Within ML-r²SCAN+rVV10, the (011) surface of RbGeCl3 in P21/c is found to have a specific surface energy of 0.19 J/m².
Ag2GeSeS2(010) surface in Imm2 was studied in ML-r²SCAN+rVV10, where its specific surface energy equals 0.36 J/m².
Within ML-r2SCAN meta-GGA, NiNb3Se6(10-10) surface in P6322 is found to have a specific surface energy of 0.98 J/m².
Within ML-r²SCAN+rVV10, the (010) surface of TiMn6Al6 in Imm2 is found to have a specific surface energy of 1.96 J/m².
Within ML-r2SCAN meta-GGA, the (10-10) surface of Au6SiAs2 in P-62m is found to have a specific surface energy of 0.43 J/m².
Within ML-r²SCAN+rVV10, TiCrTePS(100) surface in Pm is found to have a specific surface energy of 0.48 J/m².
UAg2Si2(101) surface in I4/mmm was studied in ML-r2SCAN meta-GGA, where its specific surface energy equals 1.40 J/m².
Within ML-r2SCAN meta-GGA, ScSb7(111) surface in Fm-3m is found to have a specific surface energy of 0.25 J/m².
Within ML-r2SCAN meta-GGA, TiCo6Ge6(0001) surface in P6/mmm is found to have a specific surface energy of 1.56 J/m².
Within ML-r2SCAN meta-GGA, Ag16ZnB15Se32(110) surface in I-4 is found to have a specific surface energy of 0.26 J/m².
Ga2Ru3O10(131) surface in C2/m was studied in ML-r²SCAN+rVV10, where its specific surface energy equals 1.38 J/m².
Within ML-r2SCAN meta-GGA, the (100) surface of Ti2CGa in Cmcm is found to have a specific surface energy of 2.15 J/m².
Within ML-r2SCAN meta-GGA, the (100) surface of RbSc13Ti6S32 in P2/m is found to have a specific surface energy of 0.15 J/m².
Within ML-r2SCAN meta-GGA, Mg4Rh7Si(101) surface in Amm2 is found to have a specific surface energy of 1.78 J/m².
Within ML-r2SCAN meta-GGA, Nb4MoSn2Si(100) surface in I4/mcm is found to have a specific surface energy of 1.91 J/m².
CaLaLu2Co4C4(221) surface in Cmme was studied in ML-r2SCAN meta-GGA, where its specific surface energy equals 1.57 J/m².
Ti3Bi2Pt3Au(10-11) surface in P-62m was studied in ML-r2SCAN meta-GGA, where its specific surface energy equals 0.97 J/m².
Within ML-r2SCAN meta-GGA, Zr3O3N2(100) surface in C2 is found to have a specific surface energy of 1.23 J/m².
Ba3B4Sn6(011) surface in P21/m was studied in ML-r²SCAN+rVV10, where its specific surface energy equals 0.73 J/m².
LaMg5Ga2(013) surface in Amm2 was studied in ML-r²SCAN+rVV10, where its specific surface energy equals 0.95 J/m².
The (001) surface of KSi3As3 in Pnma was studied in ML-r2SCAN meta-GGA, where its specific surface energy equals 0.23 J/m².
The (010) surface of Li2CdGeTeS3 in Cm was studied in ML-r²SCAN+rVV10, where its specific surface energy equals 0.54 J/m².
Sr2Hf5O9(101) surface in P4/mmm was studied in ML-r2SCAN meta-GGA, where its specific surface energy equals 1.31 J/m².
Ba3CaNb2O9(10-12) surface in P63/mmc was studied in ML-r2SCAN meta-GGA, where its specific surface energy equals 1.02 J/m².